Machine-learning estimates, not calculations

surrogate r²SCAN+rVV10 run on Fm-3m LaBi(100) on Pm-3m Ti3AlN(100) finished: W_sep = 1.44 J/m2
surrogate r²SCAN+rVV10 run on Pd(001)–Si-terminated Ti3SiC2(0001) interface (remark: this method has passed no lab check, and failed one on pairs that react) finished: W_sep = 5.12 J/m2
surrogate r²SCAN+rVV10 run on trigonal PtSe2(0001) deposited on orthorhombic CuTe(001) finished: W_sep = 0.36 J/m2
surrogate r²SCAN+rVV10 run on Sc(0001)–O-terminated PtCoO2(01−11) interface (remark: this method has passed no lab check, and failed one on pairs that react) finished: W_sep = 5.15 J/m2
surrogate r²SCAN+rVV10 run on rock-salt InTe(110) deposited on cubic CoSi(110) finished: W_sep = 1.44 J/m2
surrogate r²SCAN+rVV10 run on C15 ZrW2(111) deposited on cubic LaMg(111) finished: W_sep = 3.74 J/m2
surrogate r²SCAN+rVV10 run on hexagonal C(0001) deposited on cubic DyH2(111) finished: W_sep = 0.75 J/m2
surrogate r²SCAN+rVV10 run on orthorhombic NiSi(001) deposited on hexagonal Ho(10-10) finished: W_sep = 3.67 J/m2